Machine-learning estimates, not calculations

Within surrogate r²SCAN+rVV10, Fm-3m CaF2(110) on R-3m NaInS2(10-14) is found to have a work of separation of 0.71 J/m².
Within surrogate r²SCAN+rVV10, P4/nmm AgLaOS(001) on Cmce KO(111) is found to have a work of separation of 0.85 J/m².
monoclinic GdNbO4(110) on an orthorhombic ScAlN2(100) [wurtzite (11-20)] substrate was studied in surrogate r²SCAN+rVV10, where its work of separation equals 1.63 J/m².
Within surrogate r²SCAN+rVV10, orthorhombic IrGe(011) on a rhombohedral LiCoO2(0001) substrate (remark: this method failed a lab check: work of separation) is found to have a work of separation of 0.94 J/m².
trigonal NiTe2(0001) on a cubic YPt3(111) substrate was studied in surrogate r²SCAN+rVV10, where its work of separation equals 1.87 J/m².
Within surrogate r²SCAN+rVV10, Pnma Fe3C(110) on I4/mmm Th2N2Te(101) (remark: this method failed a lab check: work of separation) is found to have a work of separation of 1.42 J/m².
Ir(001) on rutile-structured TiO2(101) was studied in surrogate r²SCAN+rVV10 (remark: this method failed a lab check: a work of adhesion's change between two substrates), where its work of separation equals 2.06 J/m².
Within surrogate r²SCAN+rVV10, γ′-Cu3Al(021) on a β′-TaRu(110) substrate is found to have a work of separation of 3.98 J/m².